Surrogate-model predictions

wurtzite AlN [P63mc], nearest-neighbor pair of O substituting for N and Mo at an Al site by surrogate HSE06 (remark: shallow levels aren't counted) → transition level above valence band (+1/0) 3.71 eV
h-BN [P63/mmc], Si occupying one B site directly beside the Fe_i defect by ML-HSE06 (remark: shallow levels aren't counted) → ε(0/-1) referenced to the valence band edge 4.44 eV